Properties predicted by machine learning for materials that may not exist (not simulated directly).

When ZrAu15In4 (space group P4/mmm) is calculated with ML-r2SCAN, the largest principal value of ω<sub>p</sub> is 5.3 eV.
When NbThGe<sub>3</sub> (space group P6<sub>3</sub>/mmc, #194) is calculated with ML-r2SCAN, the solar absorptivity of the opaque material is 47 %.
When Ag<sub>14</sub>H<sub>8</sub>N<sub>4</sub>S<sub>6</sub> (space group P-1, #2) is calculated with ML-r²SCAN+rVV10 shifted to the HSE06 gap, the refractive index extrapolated to infinite wavelength is 2.6.
We ran ML-r2SCAN on La8Bi7IO32 (space group P1) and found that its maximum phonon frequency is 693 1/cm.